Surrogate-model predictions

1. cubic GaAs(110) with a cubic ZrC(100) overlayer: ML-r2SCAN+rVV10 (remark: this method failed a lab check: work of separation) work of separation 1.3 J/m²
2. spinel ZnRh2O4(110) with a rhombohedral CuInO2(01-12) overlayer: ML-r2SCAN+rVV10 work of separation 1.67 J/m²
3. hexagonal C(0001) with an α-Th(111) overlayer: ML-r2SCAN+rVV10 work of separation 1.08 J/m²
4. rhombohedral Bi(0001) with an antiperovskite Ti3InN(111) overlayer: ML-r2SCAN+rVV10 work of separation 1.36 J/m²
5. Ag(111) in contact with scheelite-type PbWO4(001): ML-r2SCAN+rVV10 (remark: this method failed a lab check: a work of adhesion's change between two substrates) work of separation 0.58 J/m²
6. β-BeO2H2(101) with a tetragonal MoSi2(101) overlayer: ML-r2SCAN+rVV10 (remark: this method failed a lab check: work of separation) work of separation 0.79 J/m²
7. cubic ScS(100) with a monoclinic Pd5B2(100) overlayer: ML-r2SCAN+rVV10 work of separation 2.38 J/m²
8. monoclinic BiO2(100) with a cubic CoSi2(110) overlayer: ML-r2SCAN+rVV10 (remark: this method failed a lab check: work of separation) work of separation 1.25 J/m²